Estimated by a model fitted to DFT

surrogate r2SCAN+rVV10 run on C15 ZrW2(110)/chalcopyrite AgAlTe2(110) interface (remark: this method failed a lab check: work of separation) finished: ideal work of separation = 2.38 J m-2
surrogate r2SCAN+rVV10 run on antifluorite Li2O(111)/tetragonal Sr2ZnN2(001) interface finished: ideal work of separation = 0.63 J m-2
surrogate r2SCAN+rVV10 run on TaN(10-10) (P-62m)/hexagonal Cd(0001) interface finished: ideal work of separation = 2.2 J m-2
surrogate r2SCAN+rVV10 run on cubic YH2(111)/cubic BaMoO3(111) interface finished: ideal work of separation = 1.62 J m-2
surrogate r2SCAN+rVV10 run on Pm-3m TiIr3(100) on P63/mmc Ti(10-10) finished: ideal work of separation = 6.26 J m-2
surrogate r2SCAN+rVV10 run on Ag(001) coating on Sn-terminated Zr2SnC(0001) (211 MAX structure) (remark: this method has passed no lab check, and failed one on pairs that react) finished: ideal work of separation = 2.01 J m-2
surrogate r2SCAN+rVV10 run on defect chalcopyrite ZnAl2Se4(001)/scheelite-type SrZnF4(001) interface finished: ideal work of separation = 1.18 J m-2
surrogate r2SCAN+rVV10 run on hexagonal Ho(10-10)/cubic ZrN(100) interface finished: ideal work of separation = 2.34 J m-2